All values below are estimates from a machine-learned model of what the named method would give, not calculations or measurements. Some random noise has been added.

Turning to interstitial Pd at the plane of contact between amorphous CaO and Si(001) (remark: an idealized interface; a learned potential made the glass), the estimated r2SCAN minimum segregation energy (interface minus semiconductor interior, at the most favourable site) amounts to -0.2 eV.
Q: What is the estimated HSE06 pair dissociation energy (energy needed to split the neutral pair into isolated neutral defects) for substitutional Bi on the O site adjacent to Ag at an interstitial site in monoclinic ZrO2? A: 3.0 eV.
Property: segregation energy (best interface site versus semiconductor bulk, negative values favour pile-up); system: one As atom in place of a host Si atom at the Si(001) face beneath a layer of amorphous Hf2La2O7 (remark: an idealized interface; a learned potential made the glass); estimated r2SCAN value: about -0.48 eV.
At the estimated HSE06 level, the binding energy for the first-neighbour pair formed by Re on the Hf sublattice and Bi at a site normally held by O in HfO2 (P21/c) (remark: all defects neutral) is 2.3 eV.
Estimated HSE06 predicts the attachment energy (one extra neutral interstitial joining a neutral cluster, positive if bound) for interstitial Au added to a vacancy whose nearest neighbours include two Ga in germanium to be 4.66 eV.
Going by estimated r2SCAN+rVV10, the work of separation for the Nb(110)/TiAl-ended antiperovskite-type Ti3AlN(111) interface after the addition of a sheet density of 4.0e14 H atoms per cm² (remark: this method has passed no lab check, and failed one on pairs that react) should be about 4.0 J/m2.
The value we adopt for the estimated HSE06 binding energy (cost of moving the two defects far apart, all species neutral) of the La-on-Ge substitution and Nb at an interstitial site in adjacent positions in the Ge (Fd-3m) lattice is about 2.3 eV.
Going by estimated r2SCAN, the relaxed work of adhesion for a film of In(101) on VN(001) (rock salt structure) with C at a dose of 1.3e15 cm^-2 at the interface (remark: not checked against measurements) should be 0.20 J/m2.
Our estimated r2SCAN estimate of the interface segregation energy for a single Hf interstitial at the buried interface of Yb3Ge5 (AlB2 type with ordered vacancies)-covered Si(111) (remark: an idealized interface) is -0.68 eV.
Checked the estimated r2SCAN interfacial segregation energy for the amorphous Si0.7Ge0.3O2/Si(001) interface with interstitial Li (remark: an idealized interface; a learned potential made the glass) and got -3.0 eV.
The estimated HSE06 pairwise binding energy for SiGe (F-43m) with Y on the Si sublattice sitting right next to vanadium substituting for Ge (remark: all defects neutral) is about 3.2 eV.
Here the relaxed work of adhesion for the Rh(111)/LiTaO3(10-10) (lithium niobate structure) stack with an amount of H equivalent to 1/2 ML between the layers (remark: this method failed a lab check: a work of adhesion's change between two substrates) is given by estimated r2SCAN+rVV10 as 0.73 J/m2.
With the estimated HSE06 functional, the pair dissociation energy (energy needed to split the neutral pair into isolated neutral defects) for a pair of adjacent defects in SiGe (F-43m) comprising the Ag_Si substitutional defect and substitutional Ca on the Si site works out to 0.6 eV.
The entry for the Pd(111)/La2O3(0001) (A-type sesquioxide structure) interface with B at a dose of 9.4e14 cm^-2 (remark: not checked against measurements) records the estimated r2SCAN relaxed work of separation as 1.4 J/m².
What does estimated r2SCAN give for the dopant segregation energy (best interface site relative to the semiconductor interior, negative if the interface is preferred) of the Sn_Si substitutional defect at the W (bcc)/SiGe(110) interface (remark: an idealized interface)? -0.1 eV.
Modelling one Ag atom in place of a host Ge atom adjacent to one Pd atom in an interstitial position in germanium with estimated HSE06, one finds that the defect-pair binding energy (all species neutral, positive for attraction) is 1.6 eV.
